These calculated values have been blurred a little, so none is exact.

For a system consisting of the O-vacancy pair (O$_{F}$–V$_{Ca}$) in cubic CaF$_2$ (Fm$\bar{3}$m) (remark: O_F–v_Ca(+1) can rearrange into a lower defect; the host may rearrange around O_F–v_Ca(+1); the host may rearrange around O_F–v_Ca(-1); O_F–v_Ca can rearrange into a lower defect), the approximate HSE06 transition level above valence band (+1/-1) is about 2.4 eV.
For Al on Si's site next to interstitial Fe in diamond cubic Si (Fd-3m), the approximate HSE06 binding energy (positive if they attract) (between neutral defects) is 1.4 eV.
According to approximate r²SCAN, the binding energy (positive if they attract) (Be_Ga(-1) + Si_In(+1) → Be_Ga–Si_In(0)) for the Be-Si pair (Be$_{Ga}$–Si$_{In}$) in CuAu-I ordered InGaAs$_2$ (an ordered alloy) equals 0.68 eV.
For a vacancy of O next to a vacancy of Sn in rutile SnO2 (P42/mnm) (remark: v_O–v_Sn can rearrange into a lower defect), the transition level above valence band (-1/-2) expected from approximate HSE06 is 1.99 eV.
The approximate HSE06+SOC hole barrier from the first layer into the second for InAs0.375P0.625/InAs0.75P0.25 on InAs0.375P0.625(001) is about -0.15 eV.
Density functional theory with approximate HSE06 puts the energy relative to the main interface site (in place of Ge, in the interior of Si0.25Ge0.75) for As in place of Ge or Si at the interface of Ge on Si0.25Ge0.75(001) (1.59×10¹⁴ per cm²) (remark: the alloy is an ordered stand-in) at about -0.02 eV.
Approximate r2SCAN+rVV10 with HSE06 band edges valence offset (film less substrate) for rhombohedral GeSb$_2$Te$_4$(0001) grown on pyrochlore-type La$_2$Zr$_2$O$_7$(110): about 1.89 eV.
Based on approximate HSE06, the binding energy (positive if they attract) (Fermi level at the conduction band's bottom) for the O-vacancy pair (O$_{F}$–V$_{F}$) in cubic CaF$_2$ (Fm$\bar{3}$m) is estimated at -0.69 eV.
For the Ca-vacancy pair (Ca$_{La}$–V$_{O}$) in rhombohedral LaAlO$_3$, we find the approximate HSE06 binding energy (positive if they attract) (Fermi level at the conduction band's bottom) to be about -0.23 eV.
The value we adopt for the approximate r²SCAN segregation energy (from the interior of In0.5Al0.5As) of the In$_{0.5}$Al$_{0.5}$As/InP(001) heterojunction with an interfacial F interstitial (0.72×10¹⁴ per cm²) is about -0.03 eV.
As for the 2D heterostructure BN/TeO$_2$, the electron barrier from the lower sheet into the upper with approximate r2SCAN+rVV10 with HSE06 band edges comes out at 2.21 eV.
The approximate r2SCAN+rVV10 with HSE06 band edges data give the hole barrier from the lower sheet into the upper for PtTeSe on Sb2Te3 (remark: this method failed a lab check: barrier for holes) as -0.28 eV.
